compound, symmetry, theory, result
"I-42m Cu2WS4(001) on P4/nmm LaSF(101), fit 3", -, ML-r²SCAN+rVV10 with HSE06 band edges, valence offset (film less substrate) -0.19 eV
Sc2ZnS, No. 166, ML-r2SCAN meta-GGA, shear modulus 42.6 GPa